README: all listed values are machine-learned estimates of what the stated method would give and should not be cited as calculations or measurements. Some random noise has been added.

The surrogate r2SCAN+rVV10 result for the work of separation (relaxed, with the impurity staying on whichever surface gives the lower energy) of Pt(111) bonded to Ga-terminated Ti2GaC(0001) with 2/3 ML of oxygen in between (remark: this method has passed no lab check, and failed one on pairs that react) is 2.4 J/m².
We consider Ga(010) on Y2O3(110) with boron at 7.6 atoms per nm² trapped beneath the film (remark: not checked against measurements), for which the surrogate DFT-r2SCAN work of separation after relaxation is 1.0 J/m².
Method: surrogate DFT-r2SCAN; property: interfacial work of separation; structure: a film of Ir(001) on corundum-structured Al2O3(0001) with boron impurities at 8.5e14 cm⁻² at the interface (remark: not checked against measurements); value: 1.6 J/m².
Applied to Au(001) on Al-terminated Nb2AlC(0001) with hydrogen at 4.0 atoms per nm² between them (remark: not checked against measurements), surrogate DFT-r2SCAN gives the work of separation as about 2.19 J/m².
In the case of the Rh(001)/ZnAl2O4(001) stack with 4.6e14 atoms/cm² of hydrogen between the layers (remark: this method failed a lab check: a work of adhesion's change between two substrates), the relaxed work of adhesion from surrogate r2SCAN+rVV10 is about 1.34 J/m².
For reference, the surrogate r2SCAN+rVV10 work of adhesion (energy per area to part the interface into relaxed surfaces, leaving the impurity where the energy is lower) for Ru(0001) deposited over hydrogen at 0.23 monolayer coverage on Zr-terminated ZrB2(0001) (remark: this method has passed no lab check, and failed one on pairs that react) is 4.6 J/m².
Our surrogate r2SCAN+rVV10 estimate of the relaxed work of separation (cost per unit area of detaching the film, with the impurity on the more favourable face) for the Cu(111)/Ni2Si(210) junction incorporating oxygen at 2/3 monolayer coverage (remark: this method has passed no lab check, and failed one on pairs that react) is 1.3 J/m².
[surrogate r2SCAN+rVV10] The interfacial work of separation for Bi(0001) on RuB2(110) with an amount of nitrogen equivalent to 1.43 ML trapped beneath the film (remark: this method has passed no lab check, and failed one on pairs that react) is 0.5 J/m².
Surrogate r2SCAN+rVV10 impurity-modified work of separation for a film of Ni(111) on baddeleyite-structured ZrO2(001) with 7.5e14 oxygen atoms per square centimetre at the interface (remark: this method failed a lab check: a work of adhesion's change between two substrates): 1.21 J/m².
Turning to an overlayer of Ir(001) on CaF2(111) with 6.9e14 nitrogen atoms per square centimetre at the buried interface (remark: not checked against measurements), the surrogate DFT-r2SCAN relaxed work of separation (impurity left on the energetically preferred surface) amounts to 0.1 J/m².
Note on the Cr(110)/rutile-structured TiO2(100) stack with 1.2e15 atoms/cm² of sulfur between the layers (remark: this method failed a lab check: a work of adhesion's change between two substrates): relaxed work of separation with surrogate r2SCAN+rVV10 is 0.5 J/m².
Based on surrogate DFT-r2SCAN, the work of separation for the interface between Ag(001) and PdCoO2(01-12) containing hydrogen at a coverage of 1/3 ML (remark: not checked against measurements) is estimated at 1.1 J/m².
With surrogate r2SCAN+rVV10, the work of separation (relaxed separated slabs minus the joined interface, per unit area, with the impurity on its preferred side) for the Nb(110)/tetragonal zirconia-structured HfO2(101) boundary decorated with a sheet density of 1.3e15 chlorine atoms per cm² (remark: this method failed a lab check: a work of adhesion's change between two substrates) is 0.5 J/m².
For an interface holding 3.3e14 atoms/cm² of oxygen between Rh(001) and AlF3(10-10) (remark: this method failed a lab check: a work of adhesion's change between two substrates), the relaxed work of separation expected from surrogate r2SCAN+rVV10 is 0.4 J/m².
As for In(101) on Ti-terminated Ti5Si3(0001) with a sheet density of 8.4e14 boron atoms per cm² trapped beneath the film (remark: not checked against measurements), the relaxed work of adhesion with surrogate DFT-r2SCAN comes out at 1.59 J/m².
Going by surrogate DFT-r2SCAN, the relaxed film-substrate work of separation for Au(001) on VN(110) with oxygen at 5.6 atoms per nm² where the two meet (remark: not checked against measurements) should be about 0.3 J/m².
The value we adopt for the surrogate r2SCAN+rVV10 relaxed work of separation of Al(001) on MgO(001) with an amount of fluorine equivalent to 1/2 ML between them (remark: this method failed a lab check: a work of adhesion's change between two substrates) is about 0.9 J/m².
Method: surrogate r2SCAN+rVV10; property: interfacial work of separation (both surfaces relaxed, impurity retained by the one that binds it more strongly); structure: the interface between TiN(001) and Ni2B(101) containing oxygen at 1/4 monolayer coverage (remark: this method has passed no lab check, and failed one on pairs that react); value: 1.9 J/m².
